BaLaCuSe$_3$ (No. 25), substitutional Sb on the Se site by ML-HSE06 (remark: further charges may be stable) -> (0/-) CTL above the VBM 0.79 eV
Pt$_3$Zn/GaSb(110) Schottky contact by ML-r²SCAN -> specific interfacial energy -0.11 J/m²
Ca10Sn4Te5Pb3S12 (Cmmm), Sn on Te's site by ML-r2SCAN+rVV10 with HSE06 band edges (remark: further charges may be stable) -> (+/0) CTL above the VBM 0.15 eV
Mo$_3$Al$_2$Ge (No. 62) by ML-r²SCAN -> predicted bandgap energy 0.00 eV
Cu$_2$PdO$_3$ (No. 131), Pd_Cu + Cu_Pd antisite pair, charge: 0 by ML-r2SCAN+U -> swap energy ΔE$_{swap}$ for two nearby atoms 1.24 eV
(001) Mg$_2$Cd$_3$TeSe$_4$ surface (No. 119) by ML-r²SCAN -> surface energy per unit area 0.48 J/m²
BaCaTl$_2$Te$_5$ (No. 12) by ML-r2SCAN+rVV10 -> G-modulus 11.8 GPa
Gd$_7$YSb$_4$P$_4$ (No. 129) by ML-r²SCAN -> plasma frequency ω$_p$ 1.70 eV
Mg(10-10)/ML MoSSe (Se side down) by ML-r2SCAN+rVV10 -> unrelaxed separation energy per unit area 0.53 J/m²
CdSSe (Se content 62.5%)/ZnMgSe (Zn content 25%) on a (001) InP substrate by ML-HSE06 + SOC (remark: this method failed a lab check) -> electron barrier from CdS$_{0.375}$Se$_{0.625}$ into Zn$_{0.25}$Mg$_{0.75}$Se 1.10 eV
P63/mmc YCuO2(10-10) on Cmc21 Si2N2O(110) by ML-r2SCAN+rVV10 (remark: this method failed a lab check) -> work per unit area to separate the interface into two free surfaces 1.75 J/m²
amorphous Fe60B19Co10C11 by ML-r²SCAN (remark: a learned potential made the glass) -> ΔE$_{form}$ 0.11 eV atom⁻¹